Machine-learning estimates, not calculations

* wurtzite AlN, N–C defect pair (N_i–C_N): ML-predicted HSE06 hybrid DFT (remark: shallow levels aren't counted) transition level ε(-2/-4) measured from the VBM 5.53 eV
* MgO [Fm-3m], Nb–N defect pair (NbMg–NO): estimated HSE06 hybrid DFT (remark: shallow levels aren't counted) transition level ε(+1/0) measured from the VBM 4.61 eV
* c-In2O3, Zn–Ca defect pair (ZnIn–CaIn): estimated HSE06 hybrid DFT (remark: shallow levels aren't counted) transition level ε(+1/0) measured from the VBM 0.61 eV
* α-Al2O3, P–Na defect pair (PO–NaAl): surrogate HSE06 hybrid DFT (remark: shallow levels aren't counted) transition level ε(+1/-1) measured from the VBM 3.12 eV